ML-r²SCAN gives the a-SiO2–Zr3Co interface (remark: a learned potential made the glass; this method failed a lab check) an eWF of 3.56 eV.
ML-RPBE predicts that a WNi3B2(113) slab in #42 has a DFT-RPBE OH adsorption energy of -0.79 eV.
ML-r²SCAN predicts that PrGa2B2 in #40 has an ωp of 4.32 eV.
ML-HSE06 + SOC predicts that the interface of InGaSb (In content 56.25%) with InGaSb (In content 68.75%), (001) orientation, at the in-plane lattice constant of In0.25Al0.75Sb (remark: this method failed a lab check) has a CBM of In0.6875Ga0.3125Sb relative to In0.5625Ga0.4375Sb of -0.04 eV.
ML-HSE06 with spin-orbit coupling where it matters, averaged at 300 K, over all directions predicts that Ga10SbP9 in Cm has an average hole effective mass (HSE06) of 0.39 m_e.
ML-r²SCAN+rVV10 gives CsBC7 in #40 an estimated electronic band gap of 0.08 eV.
ML-r²SCAN gives a CaMnW3O12(0001) slab in #148 a VBM depth below vacuum of 8.24 eV.
ML-r²SCAN predicts that Sr2Ca3Sb2N3 in #221 (remark: without LO-TO splitting) has an ω_max(Γ) of 473 cm^-1.
ML-optB86b-vdW gives Zn2InCoSeS4 in R3m an estimated electronic band gap of 0.14 eV.
ML-r²SCAN+rVV10 gives a bilayer of Ga2Te5 (remark: this method failed a lab check) an energy per unit area required to separate the layers of 0.280 J m⁻².
ML-r²SCAN+rVV10 with HSE06 band edges predicts that the LaYO3 (100) [Pnma]/KSmS2 (10-14) [R-3m] heterojunction (remark: 4f levels left out) has a VBM of LaYO3 relative to KSmS2 of -1.28 eV.
ML-r²SCANh predicts that ScTi3SbPb3O13 in #2 (remark: without LO-TO splitting) has an ω_max(Γ) of 813 cm^-1.